Neural-network predictions for materials that may not exist.

When Mg2As2O5 (space group C2) is calculated with ML-r2SCAN (remark: without LO-TO splitting), the maximum zone-center phonon frequency (no LO-TO splitting) is 820 cm^-1.
We ran ML-r²SCAN+U on NiZrB2S6 (space group R-3) (remark: without LO-TO splitting) and found that its maximum zone-center phonon frequency (no LO-TO splitting) is 833 cm^-1.
When CoInSeO6 (space group P-31c) is calculated with ML-r²SCAN+U (remark: without LO-TO splitting), the maximum zone-center phonon frequency (no LO-TO splitting) is 767 cm^-1.
When MgGeNb2O8 (space group C2/m) is calculated with ML-r²SCAN+U (remark: without LO-TO splitting), the maximum zone-center phonon frequency (no LO-TO splitting) is 881 cm^-1.